# Machine-learning estimates for possibly hypothetical materials (not first-principles results)

ML-r2SCAN with hybrid band edges run on Ge0.8Be0.2O1.8/1L-MoS2 (remark: a learned potential made the glass; this method failed a lab check) finished: barrier height for electrons going from MoS2 to Ge0.8Be0.2O1.8 = 0.96 eV
ML-HSE06 + spin-orbit coupling run on Al0.0625Ga0.9375Sb/InAs on In0.125Al0.875Sb(001) (remark: this method failed a lab check) finished: barrier height for electrons going from Al0.0625Ga0.9375Sb to InAs = -0.81 eV